Estimates for ideal, clean interfaces

When Fd-3m LaRu2(111) on Pm-3m PrHg(110) is calculated with surrogate r2SCAN+rVV10, the ideal work of separation (W_sep) is 2.37 J m-2.

We ran surrogate r2SCAN+rVV10 on P63/mmc trititanium aluminide (10-10) covered by Fddd titanium disilicide (111) and found that its ideal work of separation (W_sep) is 3.9 J m-2.

We ran surrogate r2SCAN+rVV10 on I-42d copper gallium sulfide (101) covered by Fm-3m potassium telluride (110) and found that its ideal work of separation (W_sep) is 0.69 J m-2.

We ran surrogate r2SCAN+rVV10 on Pm-3m TiRe(110) on Fm-3m Pt(110) and found that its ideal work of separation (W_sep) is 5.55 J m-2.